Rough figures, taken from calculations and perturbed at random

formula; symmetry; case; theory; remark; result
ferroelectric orthorhombic hafnia; -; Sr_Hf–Ta_Hf center; approximate hybrid DFT (HSE06); "the host may rearrange around Sr_Hf–Ta_Hf(+2); the host may rearrange around Sr_Hf–Ta_Hf(+1)"; (+1/+2) CTL above the VBM 0.89 eV
4H-silicon carbide; P6_3mc; B_C–Ge_Si center; approximate hybrid DFT (HSE06); -; (-1/0) CTL above the VBM 0.78 eV
α-quartz silica; -; Ge_Si–V_O center; approximate hybrid DFT (HSE06); Ge_Si–v_O(+2) may not be converged; (0/+2) CTL above the VBM 1.98 eV
ordered Hf0.5Zr0.5O2; Pc; V_O center, ordered alloy structure; approximate hybrid DFT (HSE06); -; (-1/0) CTL above the VBM 5.06 eV